Machine-learning estimates, not calculations

Q: What does surrogate r2SCAN+rVV10 give for body-centered cubic Na (100) with an orthorhombic Cr₃C₂ (101) overlayer?
A: The interfacial work of separation is 1.22 J/m^2.